Machine-learning estimates for materials that may not exist

formula; space group; system; method; result
cubic ScHfCoRu; F-43m, No. 216; (100) face; ML-r2SCAN; workfunction 3.56 eV
monoclinic La3PdGa3; C2/m, No. 12; (100) face; ML-r2SCAN; workfunction 2.67 eV
monoclinic Rb3CeF6; C2/m, No. 12; -; ML-HSE06; estimated E_gap 3.23 eV
tetragonal ordered BaAg2Sn1.5Si0.5; P-4m2, No. 115; -; ML-r2SCAN; formation energy from the elements -0.34 eV/atom
GaAs(100)/TaCr2 interface; -; -; ML-r2SCAN; specific interface energy γi 1.08 J m⁻²
Au; Fm-3m; dilute Ta solute; ML-r2SCAN; dissolution energy from the elemental solute 0.41 eV
Y6Sc3BiO15; P21/m; -; ML-r2SCAN; modulus of rigidity 73 GPa
CdZnTe2(001)/Hf2Au interface; -; -; ML-r2SCAN; specific interface energy γi 0.48 J m⁻²